Machine-learning estimates, not calculations

Q: What does surrogate r2SCAN+rVV10 give for Sr2GeSe4 (100) [Ama2] deposited on BaF2 (110) [Fm-3m]?
A: The work of separation is 0.65 J/m^2.

Q: What does surrogate r2SCAN+rVV10 give for Pm-3m TmAu(110) on I4/mmm Ba2SnO4(001) (remark: this method failed a lab check: work of separation)?
A: The work of separation is 1.03 J/m^2.

Task: estimate the surrogate r2SCAN+rVV10 result for V3Si (110) [Pm-3n] deposited on ZnSnAs2 (110) [I-42d] (remark: this method failed a lab check: work of separation).
Answer: work of separation 3.63 J/m^2

Task: estimate the surrogate r2SCAN+rVV10 result for Imm2 Cu2SnTe3(010) on P42/mnm TaO2(100).
Answer: work of separation 0.26 J/m^2

Task: estimate the surrogate r2SCAN+rVV10 result for I4/mmm TiGa3(112) on Fm-3m LaH2(110).
Answer: work of separation 1.54 J/m^2

Q: What does surrogate r2SCAN+rVV10 give for ZrAl3 (001) [I4/mmm] deposited on PtF4 (010) [Fdd2] (remark: this method failed a lab check: work of separation)?
A: The work of separation is 4.19 J/m^2.

Q: What does surrogate r2SCAN+rVV10 give for I4/mcm W5Si3(101) on Pm-3m FeRh(110)?
A: The work of separation is 3.85 J/m^2.

Q: What does surrogate r2SCAN+rVV10 give for Tm (0001) [P63/mmc] deposited on ScNiSb (110) [F-43m] (remark: this method failed a lab check: work of separation)?
A: The work of separation is 2.69 J/m^2.

Q: What does surrogate r2SCAN+rVV10 give for NbIr3 (111) [Pm-3m] deposited on GdGaO3 (110) [Pnma] (remark: this method failed a lab check: work of separation)?
A: The work of separation is 2.31 J/m^2.

Q: What does surrogate r2SCAN+rVV10 give for YZn (100) [Pm-3m] deposited on Nb3Au (100) [Pm-3n]?
A: The work of separation is 3.54 J/m^2.

Q: What does surrogate r2SCAN+rVV10 give for Rb2HgO2 (110) [I4/mmm] deposited on Te (10-10) [P3121]?
A: The work of separation is 0.28 J/m^2.

Task: estimate the surrogate r2SCAN+rVV10 result for TiAl (101) [P4/mmm] deposited on Pt3Si (11-1) [C2/m].
Answer: work of separation 4.52 J/m^2

Q: What does surrogate r2SCAN+rVV10 give for CuAu (001) [P4/mmm] deposited on TlBiS2 (0001) [R-3m] (remark: this method failed a lab check: work of separation)?
A: The work of separation is 0.74 J/m^2.

Task: estimate the surrogate r2SCAN+rVV10 result for Pd (111) [Fm-3m] deposited on Ta6S (10-1) [C2/c].
Answer: work of separation 4.47 J/m^2

Task: estimate the surrogate r2SCAN+rVV10 result for Nb3Ge (100) [Pm-3n] deposited on FePt (100) [P4/mmm].
Answer: work of separation 4.48 J/m^2

Task: estimate the surrogate r2SCAN+rVV10 result for Zr (10-11) [P63/mmc] deposited on Ru2B3 (10-10) [P63/mmc].
Answer: work of separation 5.09 J/m^2

Task: estimate the surrogate r2SCAN+rVV10 result for Ca (111) on top of C-ended antiperovskite-structured Ti3AlC (001) (remark: this method has passed no lab check, and failed one on pairs that react).
Answer: work of separation 1.63 J/m^2

Q: What does surrogate r2SCAN+rVV10 give for Zr5Al3C (0001) [P63/mcm] deposited on CaMg2Bi2 (0001) [P-3m1] (remark: this method failed a lab check: work of separation)?
A: The work of separation is 2.46 J/m^2.

Task: estimate the surrogate r2SCAN+rVV10 result for PtF4 (110) [Fdd2] deposited on BiO2 (100) [C2/c].
Answer: work of separation 0.5 J/m^2

Task: estimate the surrogate r2SCAN+rVV10 result for TaAs2 (10-1) [C2/m] deposited on Pd2Si (0001) [P-62m].
Answer: work of separation 1.8 J/m^2

Q: What does surrogate r2SCAN+rVV10 give for V (110) [Im-3m] deposited on LuS (100) [Fm-3m]?
A: The work of separation is 2.42 J/m^2.

Q: What does surrogate r2SCAN+rVV10 give for Pr2O2Se (01-11) [P-3m1] deposited on CaBr2 (110) [Pnnm]?
A: The work of separation is 0.42 J/m^2.

Task: estimate the surrogate r2SCAN+rVV10 result for Ge (111) [Fd-3m] deposited on Sr4As2O (110) [I4/mmm].
Answer: work of separation 1.08 J/m^2

Q: What does surrogate r2SCAN+rVV10 give for Fe3Al (100) [Fm-3m] deposited on Pd13Te3 (100) [Fd-3m]?
A: The work of separation is 3.65 J/m^2.